# Values estimated by a neural network (not simulated directly)

formula; symmetry; method; remark; spin polarisation of the current [%]
Sr2Nb2OsO8; Immm; ML-r2SCAN meta-GGA; -; -27
monoclinic Ni₃W; C2/m; ML-r2SCAN meta-GGA; -; 7
La3Ru2Cu4; C2/m; ML-r2SCAN meta-GGA; -; 5
Mn2AlIn6Cu; P-3m1; ML-r2SCAN meta-GGA; -; 33
MnCu5Zn6; Immm; ML-r2SCAN meta-GGA; -; 47
HfCoB8Pd6; Cmmm; ML-r2SCAN meta-GGA; -; 6
rhombohedral Ru₅CuNb₆; R3̄m; ML-r2SCAN meta-GGA; -; 0
tetragonal Ru₂NiLuC; P4/mmm; ML-r2SCAN meta-GGA; -; -37
hexagonal Co₃Mo₂Ge; P6₃/mmc; ML-r2SCAN meta-GGA; -; 20
monoclinic Au₄Ir₃Fe₈Ti₂Hf; P2₁/m; ML-r2SCAN meta-GGA; -; 46
orthorhombic Mn₄Ta₃Sn; Immm; ML-r2SCAN meta-GGA; -; 23
orthorhombic Pd₃Fe₃Sc₁₂Y₃Gd₇; Amm2; ML-r2SCAN meta-GGA; -; 1
tetragonal Mo₅VSi₄; P4/mmm; ML-r2SCAN meta-GGA; -; -5
cubic Sn₄Ni₄Sc₃; I4̄3m; ML-r2SCAN meta-GGA; -; 26
monoclinic ReSi₅W₇Au₄; C2; ML-r2SCAN meta-GGA; -; 0
Y6Sc3Ni16Pt2Au8; P4/mmm; ML-r2SCAN meta-GGA; -; 20
monoclinic GaMg₆Ir; C2/m; ML-r2SCAN meta-GGA; -; 22
rhombohedral Ga₂Co₁₅Ba₂; R3̄m; ML-r2SCAN meta-GGA; -; 79
tetragonal Ag₄In₃Mn₁₀Mg₂La₆; P4/mbm; ML-r2SCAN meta-GGA; -; 18
monoclinic RuMnCa₂O₆; C2/m; ML-r2SCAN+U; -; 100
orthorhombic AuIr₅; Pnnm; ML-r2SCAN meta-GGA; -; 2
Eu2AlMoF12; P-1; ML-r2SCAN+U; -; 100
orthorhombic PtSnV₆; Amm2; ML-r2SCAN meta-GGA; -; -5
Ni3Fe9C4; P1; ML-r2SCAN meta-GGA; -; 41
tetragonal FeSrAs₃; I4mm; ML-r2SCAN meta-GGA; -; 26
MnCr10Ge4Rh; P-3c1; ML-r2SCAN meta-GGA; -; 4
ErMn4Ge2; P42/mnm; ML-r2SCAN meta-GGA; 4f moments left out; 6
V5Ni4Co; P4/mmm; ML-r2SCAN meta-GGA; -; 1
SrLaMn2N6; Imm2; ML-r2SCAN+U; -; 66
Al2Cr8Ir15Ru15; P4/mmm; ML-r2SCAN meta-GGA; -; 5
rhombohedral Cu₉In₂Zn₃Li₂; R3̄m; ML-r2SCAN meta-GGA; -; 25
Sr7GaFe29Ge42; P-31m; ML-r2SCAN meta-GGA; -; 30